formula  symmetry  system  functional  remark  result
orthorhombic Si3S4O2  Imm2  S vacancy diffusion, ion charge: -2, path: the easiest  ML-r²SCAN+rVV10 on a learned potential's paths  -  diffusion energy barrier 1.02 eV
monoclinic ordered Hf0.5Zr0.5O2  P2/c  -  ML-r2SCAN  -  high-frequency dielectric constant ε∞ 4.69
rhombohedral W6Tc3CoV3Pu3  R-3m  -  ML-r2SCAN  -  Drude plasma energy ħΩ_p 2.32 eV
cubic WN9 (111) surface  Pm-3m  -  ML-PBEsol  -  work function Φ 5.27 eV
interface of KNbO3 with KTaxNb1−xO3 (x = 0.5), (001) orientation, at the in-plane lattice constant of Ba0.5Sr0.5TiO3  -  -  an ML model of a dielectric-dependent hybrid with spin–orbit coupling  this method failed a lab check  valence band lineup (KNbO3 measured from KTa0.5Nb0.5O3) 0.09 eV
amorphous Bi62Al23Si15 oxide  -  -  ML-r²SCAN+rVV10  a learned potential made the glass  energy of formation ΔEf -2.03 eV/atom
tetragonal La4Ge5  P-4c2  -  ML-r²SCAN+rVV10  -  predicted band gap 0.00 eV
CrTa–Al2O3 interface, with 7 O/nm² at the interface  -  -  ML-r2SCAN  a learned potential made the glass  unrelaxed work of separation 2.03 J/m^2
Pm-3m NiAl(110) on I-42d ZnGeAs2(100)  -  -  ML-r²SCAN+rVV10 with HSE06 band edges  this method failed a lab check  n-SBH 0.73 eV
monoclinic Sn7Ag2Ca6  C2/m  -  ML-r2SCAN  -  ΔHf -0.60 eV/atom
monoclinic Pb2Pd17La2Sr (001) surface  C2/m  -  ML-r2SCAN  -  surface energy γ 1.12 J/m^2
monoclinic Au5Ag2Ba5  C2/m  -  ML-r2SCAN  -  B0 35.0 GPa
amorphous SiO2/HfO2 with a mixed-oxide dipole layer (75% Ac, 25% Tl)  -  -  ML-r2SCAN  a learned potential made the glass; this method failed a lab check; the HfO2 is largely crystalline  threshold voltage shift ΔVth -0.776 V
BaCd2P2  P-3m1  P vacancy  ML-DD-RSH-CAM  further charges may be stable  trap level Et − Ev (+/0) 1.29 eV
rhombohedral InSnTe2 (01-12) surface  R-3m  -  ML-r²SCAN+rVV10  -  work function Φ 4.37 eV
rhombohedral Y4Si3S12  R3c  interstitial Y  ML-r²SCAN with HSE06 band edges  further charges may be stable  trap level Et − Ev (+/0) 3.03 eV
rhombohedral Ra6TmGdB6O18  R-3  temperature: 300  ML-r2SCAN  -  isotropic average of the lattice thermal conductivity tensor at 300 K without isotopic disorder (phonon Boltzmann equation, r2SCAN meta-GGA) 1.19 W/(m K)
rhombohedral GdB3O6 (gadolinium metaborate)  R-3m  -  ML-r2SCAN  -  ΔHf -2.88 eV/atom
monoclinic V2O5 (vanadium pentoxide)  Cc  O-site Cl  ML-r²SCAN with HSE06 band edges  further charges may be stable  trap level Et − Ev (+/0) 2.38 eV
Ag(001) on NaCl(110) (rock salt structure)  -  -  ML-r²SCAN+rVV10  this method failed a lab check  work of separation 0.46 J/m^2
ZrIr3 on ZnO(0001)  -  -  ML-r²SCAN with HSE06 band edges  this method failed a lab check  n-SBH -0.66 eV
HfGe53  F-43m  -  ML-r2SCAN  -  average linear thermal expansivity at T = 300 K 6.4 ppm/°C
orthorhombic HfUGd2O8  Immm  -  ML-r2SCAN  -  predicted band gap 1.67 eV
Al2Te3  Cc  (010) surface  ML-r2SCAN  -  ionization potential (IP) 5.37 eV
tetragonal ScAg2GdO2Se2  P4mm  -  ML-HSE06  -  predicted band gap 1.95 eV
monoclinic C6H14O (11-1) surface  C2/m  -  ML-r²SCAN+rVV10  -  ionization potential (IP) 5.77 eV
monoclinic MnLi3N3  C2/m  -  ML-r2SCAN  -  hole effective mass 2.47 m₀
glassy As12Sb41S47 (at.%)  -  -  ML-r²SCAN+D3  a learned potential made the glass  per-atom formation energy -0.12 eV/atom
monoclinic HfScNaSe4  P21/m  -  ML-r²SCAN+rVV10  -  ΔHf -1.68 eV/atom
Zr3SiO8  I-42m  Mn on Zr's site  ML-r²SCAN with HSE06 band edges  further charges may be stable  trap level Et − Ev (+/0) 1.18 eV
tetragonal Hg3CuPd5  I4mm  -  ML-r2SCAN  -  rigidity modulus 36.4 GPa
hexagonal Ni3Sc2Si  P63/mmc  -  ML-r2SCAN  -  rigidity modulus 85 GPa